Rough figures, taken from calculations and perturbed at random.

Estimated free energy of grain boundary segregation for Ni-doped Ir at 850 K (approximate r²SCAN): about -0.07 eV.
Checked the approximate r²SCAN (+2/+1) CTL above the VBM for C on Ga's site next to S on N's site in wurtzite GaN (P63mc) and got about 2.00 eV.
The approximate r2SCAN with HSE06 band edges data give the φ_Bp for Pt3Ni on a-HfO2 (remark: a learned potential made the glass; doubtful) as 2.77 eV.
If you need the binding energy of the complex for neutral defects (energy cost of separating the pair) for the gallium-vacancy pair (Ga_Si–V_C) in 4H-SiC, approximate HSE06 gives 3.7 eV.
For the binding energy of the complex for C_O′′ + Mg_Hf′′ -> (C_O-Mg_Hf)′′′′ (energy cost of separating the pair) for C on O's site next to Mg on Hf's site in HfZrO4 (Pc, an ordered alloy), the approximate PBE0 value is -0.81 eV.
If approximate r²SCAN is used for the niobium–vacancy pair moving on the copper sublattice in Cu, the resulting single-vacancy formation energy is 1.11 eV.
The approximate r2SCAN with HSE06 band edges φ_Bp for the Si(111)/Nb5Si3 interface, with Te segregated at the interface (remark: this method failed its lab check) is 0.90 eV.
This section concerns the KNbO3/PbTiO3 interface, strained to KNbO3 (001) (remark: this method failed a lab check: barrier for electrons), whose conduction band step from KNbO3 to PbTiO3 in approximate dielectric-dependent hybrid+SOC is 0.7 eV.
The entry for the beryllium-vacancy pair (Be_Ga–V_In) in CuAu-I ordered GaInAs2 (P-4m2, alloy in an ordered configuration) (remark: Be_Ga–v_In(-3) can rearrange into a lower defect; Be_Ga–v_In can rearrange into a lower defect; at or just beyond a band edge in HSE06) records the approximate r²SCAN (-2/-3) CTL above the VBM as about 0.2 eV.
Evaluating the binding energy of the complex for Fermi energy at the conduction band edge (energy cost of separating the pair) for the vacancy-hydrogen pair (V_La–H_i) in rhombohedral perovskite AlLaO3 with approximate HSE06 gives 0.3 eV.
The approximate r²SCAN value of the energy to transfer the dopant from the AlAs interior to the interface for interfacial Si occupying Al or Ga lattice sites in the AlAs/GaAs(001) heterostructure (at a coverage of 1.56 × 10¹⁴ atoms cm⁻²) is -0.02 eV.
For a Σ5(310) grain boundary in tungsten with silicon replacing the host atom at the small-volume site, the GB segregation energy E_seg per defect at the approximate r²SCAN level of theory is about -0.11 eV.
When Fe_i diffusion in zircon-type ZrSiO4 (I41/amd, 3+ charge state, unpaired electrons: 5) is treated with approximate r²SCAN, the migration barrier E_m in the [0 0 1] direction is about 0.29 eV.
[approximate r²SCAN] The energy at the P site in the second atomic layer of In0.5Al0.5P relative to the main interface site for N substituting for P at the In0.5Al0.5P/In0.5Ga0.5P(001) heterointerface (at a coverage of 1.55 × 10¹⁴ atoms cm⁻²) is 0.02 eV.
The entry for O as an interstitial at the interface of Si0.5Ge0.5 on Si(110) (1.19×10¹⁴ per cm²) (remark: the alloy is an ordered stand-in) records the approximate HSE06 partitioning energy (bulk Si0.5Ge0.5 minus bulk Si) as -0.13 eV.
